Output of a DFT surrogate for known or invented materials (not simulated directly)

ML-r2SCAN+rVV10 with HSE06 band edges predicts that R-3m LaCuO2(01-12) on P63/mmc AgCoO2(10-10) has a valence offset (film less substrate) of 0.4 eV.

ML-DFT-r2SCAN gives Ba3CaMo4O16 (P1) an electronic permittivity of 3.4.

ML-r2SCAN with HSE06 band edges predicts that Mo3Ge on GaAs(001) (remark: this method failed a lab check) has an electron barrier of 0.6 eV.

ML-DFT-r2SCAN gives the (010) surface plane of LiEu<sub>4</sub>Ti<sub>3</sub>O<sub>12</sub> (P-1) a work function of 4.2 eV.

ML-DFT-r2SCAN gives cobalt-hafnium-silicon-boron amorphous alloy (53 at.% Co, 29 at.% Hf, 8 at.% Si and 10 at.% B) (remark: a learned potential made the glass) a density of 10.9 g/cm³.

ML-r2SCAN+rVV10 gives Ca (001) on top of B<sub>2</sub>O<sub>3</sub> (01−11) (remark: this method failed a lab check) a work of separation of 0.7 J/m².

ML-r2SCAN and r2SCAN+rVV10 predicts that Cu<sub>2</sub>Be<sub>3</sub>Te<sub>4</sub> (P-4m2) has a static dielectric constant of 10.

ML-r2SCAN+D3 gives amorphous germanium-antimony-tellurium-selenium (21 at.% Ge, 8 at.% Sb, 38 at.% Te and 33 at.% Se) (remark: a learned potential made the glass) a formation energy of -0.1 eV/atom.

ML-r2SCAN with HSE06's shift gives a-Al<sub>30</sub>Ga<sub>10</sub>O<sub>60</sub> (remark: a learned potential made the glass; this method failed a lab check) an estimated Tauc gap of 4.6 eV.

ML-DFT-r2SCAN gives Ca3Cu2Y4 (C2/m) a formation energy of 0.0 eV/atom.

ML-r2SCAN+rVV10 with HSE06 band edges gives Au (111) on top of SrMoO<sub>4</sub> (001) an electron barrier of 1.7 eV.

ML-DFT-r2SCAN gives ZnHgRh2Br7Cl7 (Imma) (remark: without LO-TO splitting) a highest zone-center phonon frequency of 363 cm-1.

ML-DFT-r2SCAN gives CaBe7Se8 (Pmmn) a mean linear thermal expansion at 300 K of 9 ppm/K.

ML-HSE06 with spin-orbit coupling where it matters, averaged at 300 K, over all directions predicts that LiBrO<sub>4</sub>·H<sub>2</sub>O (C2/c) has a mean hole mass in HSE06 of 6 mₑ.

ML-DFT-HSE06 predicts that K<sub>3</sub>CoBe<sub>3</sub>O<sub>8</sub> (P1) has an estimated band gap of 2.5 eV.

ML-r2SCAN+rVV10 predicts that a stack of two PbAs<sub>2</sub>Te<sub>4</sub> monolayers (remark: this method failed a lab check) has a work of separation of 0.34 J/m².

ML-DFT-r2SCAN gives Ba3HfZr2O9 (P-3m1) an estimated band gap of 3.9 eV.

ML-DFT-r2SCAN predicts that NaCaBiO<sub>4</sub> (P4<sub>1</sub>22) has an electronic permittivity by r2SCAN of 3.6.

ML-DFT-r2SCAN gives CaIr2GaSi (I4mm) a shear modulus of 75 GPa.

ML-DFT-r2SCAN predicts that NiCu<sub>2</sub>Ag<sub>5</sub> (I4/mmm) has a shear modulus of 38 GPa.

ML-r2SCAN with hybrid band edges predicts that BeO<sub>0.86</sub>N<sub>0.1</sub> on SiGe<sub>3</sub> (remark: a learned potential made the glass; this method failed a lab check) has an electron barrier of 3.6 eV.

ML-r2SCAN with HSE06 band edges gives the Si (001)/ScCo interface, with interfacial Al (remark: this method failed a lab check) an electron barrier of 0.3 eV.

ML-DFT-r2SCAN predicts that the CdS (000-1)/TiOs interface has an interface energy of 0.5 J/m².

ML-DFT-r2SCAN gives Rb<sub>2</sub>BaAmMn<sub>2</sub>O<sub>8</sub> (P2<sub>1</sub>) an electronic permittivity of 4.4.